Values estimated by a neural network (not simulated directly).

Nb₂Er₅O₁₂ [C2/m]; ML-r2SCAN; hole mass 7.8 m_e
SrBeF4 [F-43m]; ML-r2SCAN; hole mass 6.2 m_e